| Formula | Space group | Method | Hole mass [m_e] |
|---|---|---|---|
| SnGe$_3$S$_4$ | No. 146 | ML-r2SCAN meta-GGA | 0.85 |
| SrRu(BO$_3$)$_2$ | No. 167 | ML-r2SCAN meta-GGA | 4.0 |
| Sr2Cu3BiAs6Pd6O27 | C2 | ML-r2SCAN meta-GGA | 9.2 |
| Ra3Ti2O8 | C2 | ML-r²SCAN+U | 5.0 |
| NaSr$_3$BiS$_6$ | No. 167 | ML-r2SCAN meta-GGA | 2.11 |
| C$_{11}$H$_8$Cl$_2$N$_2$O$_2$ | No. 14 | ML-r²SCAN+rVV10 | 7.2 |
| CaMn8Pb7Cl48 | C2/c | ML-r²SCAN+U+rVV10 | 6.8 |
| Y$_3$TlO$_6$ | No. 10 | ML-r2SCAN meta-GGA | 2.43 |